amorphous Si65Ba35 oxynitride with 34% N by ML-r2SCAN meta-GGA (remark: a learned potential made the glass) -> static dielectric constant 10.4
monoclinic Ta2NiSe(100) slab (P2_1/m, No. 11) by an ML model of the study of adsorption in HSE06+D4 (starting from r²SCAN's structures) -> adsorption energy of H by HSE06+D4 -0.70 eV
monoclinic BiZnO2Cl(021) slab (C2/c, No. 15) by ML-r²SCAN+D4 -> ionization energy 6.54 eV
Zn0.4375Mg0.5625Se0.4375Te0.5625/GaAs heterojunction on a (001) In0.1875Al0.8125As substrate by ML-HSE06 + spin-orbit coupling (remark: this method failed a lab check) -> hole barrier from the first layer into the second -0.55 eV
orthorhombic Sn2SiS4 (Pnma, No. 62) by ML-r2SCAN meta-GGA -> static dielectric constant 26.6
tetragonal CdZnSnTe4 (I-4, No. 82) by ML-r²SCAN+rVV10 -> mean lattice thermal conductivity with one isotope of each element at 300 K by the Boltzmann equation in r2SCAN 3.04 W/(m K)
face-centered cubic palladium, isolated Ga solute atom by ML-r2SCAN meta-GGA -> heat of solution from its element -2.02 eV
orthorhombic Li2BeSe2 (Ibam, No. 72) by ML-HSE06 hybrid DFT -> predicted band gap 3.99 eV